Estimates, from a fitted model

ML-estimated hardness [GPa]:
Ta₀.₁₃BW₀.₈₇: 31
Cd₃Cl₂Se₂: 0.74
Hg₂MnPr: 1.9
MnPt₂Se₃: 2.2
Ti₀.₇V₀.₃C: 32
Tb2Al3Cr4C3: 7.7
Mg₂.₉₂₈₅Ni₀.₅₁₂₄Cu₁.₅₃₇₁Fe₀.₀₂₂: 5.2
Al2Cr: 5.1
Ta2SiSn: 7.4
CuS₃SrY: 2.9
C₅Ga₃Zr₃: 9
BIr₄Mo₂Rh₂: 8
K₅NiSe₄: 1.0